Machine-learning estimates for known or invented materials (not first-principles results)

Calculations on Ti_Al in CuAl3As2Se2 (space group P-4m2) with ML-HSE06 (remark: further charges may be stable) yield a transition level above valence band (0/-1) of 1.46 eV. Calculations on Mg3Al2H8C18S12 (space group P-1) with ML-r²SCAN+rVV10 yield a shear modulus of 15.5 GPa. With ML-r²SCAN+rVV10, we obtain for amorphous Si51Ni49 oxide (remark: a learned potential made the glass) a Young's modulus of 75 GPa. With ML-r2SCAN, we obtain for Hf3Mg (space group Immm) an energy of formation of 0.07 eV/atom.